Learned estimates of DFT results for real and hypothetical materials

Formula  Space group  System  Method  Remark  Result
monolayer Sb2Te3 on Cu3Au(111)  -  -  ML-r2SCAN+rVV10 with HSE06 band edges  this method failed a lab check  barrier height Φ_Bn -0.26 eV
amorphous ZrO₂ with a largely disordered Ca₃Nb metal gate  -  -  ML-r2SCAN  a learned potential made the glass  work of separation W_sep without relaxation 4.07 J/m2
SiO₂(101) [P4₁2₁2] with a hexagonal K₃P(0001) overlayer  -  -  ML-r2SCAN+rVV10 with HSE06 band edges  -  valence band offset (K₃P relative to SiO₂) 5.15 eV
HfN/O-terminated diamond(110) Schottky contact  -  -  ML-r2SCAN  -  interfacial energy γ -2.77 J/m2
amorphous 92.5SiO₂–7.5Ta₂O₅ (mol%)  -  -  ML-r2SCAN with HSE06's shift  a learned potential made the glass; this method failed a lab check  predicted Tauc band gap 5.77 eV
PbZr₀.₅Hf₀.₅O₃–KNb₀.₇₅Sb₀.₂₅O₃ heterointerface on La₀.₅Bi₀.₅LuO₃(001)  -  -  an ML model of a dielectric-dependent hybrid + SOC  this method failed a lab check  conduction band offset (KNb₀.₇₅Sb₀.₂₅O₃ relative to PbZr₀.₅Hf₀.₅O₃) -1.29 eV
TiNi on CdZnTe2(001)  -  -  ML-r2SCAN with HSE06 band edges  this method failed a lab check  barrier height Φ_Bn 0.65 eV
Cd(H₂SeO₄)₂(HSeO₄)₂  P2₁/c  -  ML-HSE06  -  predicted band gap 5.43 eV
CsK₂Np₃I₁₈  P1̄  -  ML-r2SCAN+U  -  enthalpy of formation -1.13 eV atom⁻¹
Pb(001) on Hf-ended SrHfO3(101) (orthorhombic perovskite structure)  -  -  ML-r2SCAN+rVV10  this method failed a lab check  interfacial work of separation 0.58 J/m2
NiTi(BO₃)₂  R3̄  -  ML-r2SCAN, quasi-harmonic to first order  -  average linear CTE at 300 K (r2SCAN) 6.6 ×10⁻⁶ K⁻¹
LiNb₃O₈  C2/c  temperature: 300 K  ML-r2SCAN  -  isotopically pure lattice thermal conductivity 2.71 W/mK
Ga₂SnTe₄  R3̄m  -  ML-r2SCAN+rVV10  -  bulk modulus B 27.4 GPa
InAs–In₀.₀₆₂₅Ga₀.₉₃₇₅As₀.₁₂₅Sb₀.₈₇₅ heterointerface on AlSb(001)  -  -  ML-HSE06 + SOC  this method failed a lab check  valence band offset (InAs relative to In₀.₀₆₂₅Ga₀.₉₃₇₅As₀.₁₂₅Sb₀.₈₇₅) -0.52 eV
amorphous SiO₂/HfO₂ with a dipole layer of Ac oxide  -  -  ML-r2SCAN  a learned potential made the glass; this method failed a lab check; the HfO2 is largely crystalline  ΔVt -0.599 V
TiRuSi  P3m1  -  ML-r2SCAN  -  bare plasma frequency ω_pl 2.03 eV
Sb(0001) on top of SnO2-ended BaSnO₃(001) (cubic perovskite structure)  -  -  ML-r2SCAN+rVV10  this method failed a lab check  interfacial work of separation 0.65 J/m2
CdHfN2  C2  temperature: 300  ML-r2SCAN  -  isotopically pure average lattice thermal conductivity at 300 K (r2SCAN, BTE) 10.6 W/mK
Ag3Au7Zn2  P2/m  -  ML-r2SCAN  -  rigidity modulus 23.9 GPa
Fm-3m KBr(110) on Pmc21 InGaN2(100) [wurtzite (11-20)]  -  -  ML-r2SCAN+rVV10 with HSE06 band edges  -  valence band offset (KBr relative to InGaN₂) -2.12 eV
Y₃IrPdAl₂Sn₂  Amm2  -  ML-r2SCAN  -  bare plasma frequency ω_pl 3.16 eV
Hf₂CeO₆  P4₂/mnm  -  ML-r2SCAN  -  high-frequency dielectric constant ε_∞ 4.93
cubic Ta₃Al₂C(100) on tetragonal ZnF₂(110)  -  -  ML-r2SCAN+rVV10 with HSE06 band edges  this method failed a lab check  barrier height Φ_Bn 1.01 eV
Fe₅Pt₃C  P4/mmm  -  ML-r2SCAN  -  enthalpy of formation -0.12 eV atom⁻¹
RbDyO₂  R3̄m  Oᵢ, at the chemical potential limit most favorable to the defect  ML-r2SCAN+rVV10 with HSE06 band edges  further charges may be stable  defect formation energy E^f for a mid-gap Fermi level 2.17 eV
Zn₅Ga₈Co₁₀As₁₂Au₅  Pm  (210) facet  ML-r2SCAN  -  specific surface energy 0.94 J/m2
Ba₂C₁₂HF  P6̄m2  -  ML-PBEsol  -  intrinsic resistivity at 300 K 8.6 uOhm cm
Ag₈TiSe₆  Pmn2₁  -  ML-rev-vdW-DF2  -  enthalpy of formation -0.25 eV atom⁻¹
Re  Pm-3n  dilute Pt solute  ML-r2SCAN  -  dissolution energy from the elemental solute -0.57 eV
Ga₃Ni₂SnGe₂Ru₄  Cm  (203̄) facet  ML-r2SCAN+rVV10  -  work function Φ 4.76 eV
BiNbO₄  Pnna  Zr_Nb  an ML model of the study of a defect (r2SCAN, against HSE06's band edges)  further charges may be stable  ΔH_f of the defect at E_F = E_VBM + E_g/2 in its most favorable growth limit -0.23 eV
Ag₄ZnP₁₂  P2₁  (101̄) facet  ML-r2SCAN  -  r²SCAN adsorption energy of Cl -0.82 eV